Estimates, from a fitted model

# ML-estimated atomic volume [Å³/atom]; ML-estimated coefficient of thermal conductivity [W/(cm K)]
GaPt4N4Cl2F21: 15.66 0.0122
SrTeSb2I3F11: 22.3 0.0064
Na3V5Te4H8O24: 11.68 0.0134
Y2GeSeO4: 14.77 0.0245
intermetallic LaTi2Ir3: 17.56 0.128
H6CdC4O6: 10.21 0.0144
Lu2O2CN2: 13.30 0.060
Ba4La2TaSbO12: 16.12 0.0140
Tl2SnSe3O9: 16.61 0.0110
Cs6Ti2S6O: 34.1 0.0059
Rb2IrI6 (rubidium iridium iodide): 39.0 0.0062
RbZnPH2O5: 12.59 0.0114
LaInGa: 26.4 0.103
GeMn2Nd2O8: 12.49 0.0259
Sr3Ir2C7F2: 16.34 0.0414
Cu1.746Ag0.054S (copper silver sulfide): 15.59 0.0091